Estimates, from a fitted model

For each compound: ML-estimated energy gap [electron volts]; ML-estimated modulus of rigidity [GPa]; ML-estimated formation enthalpy [eV atom⁻¹]; ML-estimated volume per atom [Å³ per atom]
Cs4Hg3I10, 2.73 5.3 -1.01 47
NaH2AsO4, 5.17 16.6 -1.50 11.7
Si2Te4H2O13, 4.28 29.8 -1.65 12.7
RbSrAs, 1.09 11.1 -0.92 37
Nd4O3As2, 1.05 44.4 -2.83 21
LiInS1.5Se0.5, 3.22 16.7 -1.08 23
Ge0.73Si0.27O2 [P4_2/mnm], 5.50 160 -2.28 8.8
Ba3TaBS7 [Pnma], 2.31 19.1 -1.71 25